film of titanium nitride (001) on lanthanum aluminate (10−14)
functional: ML-r2SCAN+rVV10
remark: this method failed a lab check
work of separation: 1.11 J/m²

monolayer SnS2 on VSe2
functional: ML-r2SCAN+rVV10 with HSE06 band edges
remark: this method failed a lab check
electron barrier: 0.35 eV

C₂H₉B₇Sb₂ (space group No. 33)
functional: ML-r2SCAN+rVV10
hole mass: 1.76 m_e

ordered Hf₀.₅Zr₀.₅C (space group No. 166), neutral Vac_C center, μ_C at the C-rich limit
functional: ML-r2SCAN
defect formation energy: 1.27 eV

junction between K₀.₅Ag₀.₅Ta₀.₇₅Nb₀.₂₅O₃ and lead zirconate, strained to SrZr₀.₂₅Hf₀.₇₅O₃ (001)
functional: an ML model of a dielectric-dependent hybrid + spin-orbit coupling
remark: this method failed a lab check
electron barrier from the first layer into the second: 0.83 eV

C7H6F2 (space group P21/c), (111) surface
functional: ML-r2SCAN+rVV10
ionization potential: 6.02 eV

junction between β-Al₀.₇₅In₀.₂₅GaO₃ and β-Al₁.₅In₀.₅O₃, strained to β-Al₀.₂₅Ga₁.₇₅O₃ (010)
functional: an ML model of a dielectric-dependent hybrid + spin-orbit coupling
remark: this method failed a lab check
hole barrier from the first layer into the second: 0.26 eV

junction between Si₀.₇₁₈₇₅Ge₀.₂₁₈₇₅Sn₀.₀₆₂₅ and indium phosphide, strained to Ge (110)
functional: ML-HSE06 + spin-orbit coupling
remark: this method failed a lab check
hole barrier from the first layer into the second: 0.33 eV